At the ML-r²SCAN level, Sc$_{3}$GaAl [No. 63] shows an energy of formation of -0.44 eV/atom. According to ML-r²SCAN, the ZrCr$_{2}$/AlN (000$\bar{1}$) interface has an interface energy of 1.74 J/m². According to ML-r²SCAN, GaGe$_{3}$C$_{3}$N(11$\bar{2}$0) [No. 160] has an ionization energy of 5.28 eV. At the ML-r²SCAN+rVV10 level, Cs3RbMg2Te4 [P-3m1] shows a bulk modulus of 17.3 GPa.